The (001) surface of Sr4AlTaO8 in Cmmm (from the bulk band edges) was studied in ML-DFT-HSE06, where its ionization potential equals 5.71 eV.